At the ML-r2SCAN with hybrid band edges level, the a-Y0.9Al0.1O1.5–gallium nitride interface (remark: a learned potential made the glass; this method failed a lab check) shows an electron barrier of 1.49 eV. At the ML-r2SCAN with hybrid band edges level, the a-Al0.7Sc0.3O1.29N0.14–indium phosphide interface (remark: a learned potential made the glass; this method failed a lab check) shows an electron barrier of 2.79 eV. According to ML-r2SCAN with hybrid band edges, amorphous Ho0.6Hf0.4O1.7 on 4H-SiC (remark: a learned potential made the glass; this method failed a lab check; 4f levels left out) has an electron barrier of 0.33 eV. At the ML-r2SCAN with hybrid band edges level, the a-Sc0.5Zr0.5O1.5N0.17–4H-SiC interface (remark: a learned potential made the glass; this method failed a lab check) shows an electron barrier of 0.19 eV. According to ML-r2SCAN with hybrid band edges, the a-Si0.8Ca0.2O1.8–gallium nitride interface (remark: a learned potential made the glass; this method failed a lab check) has an electron barrier of 3.57 eV. According to ML-r2SCAN with hybrid band edges, the a-Mn0.8Dy0.2O1.9–gallium nitride interface (remark: a learned potential made the glass; this method failed a lab check; 4f levels left out) has an electron barrier of 0.46 eV. At the ML-r2SCAN with hybrid band edges level, the a-Zn0.9P0.1O0.7N0.3–gallium nitride interface (remark: a learned potential made the glass; this method failed a lab check) shows an electron barrier of -0.23 eV. At the ML-r2SCAN with hybrid band edges, after melting in r2SCAN level, the a-Ga0.7La0.3O1.5–gallium arsenide interface (remark: this method failed a lab check) shows an electron barrier of 0.80 eV. According to ML-r2SCAN with hybrid band edges, amorphous Ti0.6Al0.4O1.8 on GaN (remark: a learned potential made the glass; this method failed a lab check) has an electron barrier of 1.09 eV. At the ML-r2SCAN with hybrid band edges level, the a-La2Sn2O7–4H-SiC interface (remark: a learned potential made the glass; this method failed a lab check) shows an electron barrier of -0.93 eV. At the ML-r2SCAN with hybrid band edges level, the a-In0.6Ti0.4O1.46N0.16–4H-SiC interface (remark: a learned potential made the glass; this method failed a lab check) shows an electron barrier of -1.29 eV. According to ML-r2SCAN with hybrid band edges, the a-La0.8Sc0.2O1.5–indium arsenide interface (remark: a learned potential made the glass; this method failed a lab check) has an electron barrier of 3.35 eV. According to ML-r2SCAN with hybrid band edges, the a-Sc0.6Si0.4O1.03P0.44–gallium nitride interface (remark: a learned potential made the glass; this method failed a lab check) has an electron barrier of 1.94 eV. According to ML-r2SCAN with hybrid band edges, the a-Ta0.5Tb0.5O1.71N0.19–gallium nitride interface (remark: a learned potential made the glass; this method failed a lab check; 4f levels left out) has an electron barrier of 1.38 eV. At the ML-r2SCAN with hybrid band edges level, the a-Al0.7Er0.3O1.5–4H-SiC interface (remark: a learned potential made the glass; this method failed a lab check; 4f levels left out) shows an electron barrier of 0.83 eV. At the ML-r2SCAN with hybrid band edges level, the a-Si2Y2O7–4H-SiC interface (remark: a learned potential made the glass; this method failed a lab check) shows an electron barrier of 1.59 eV.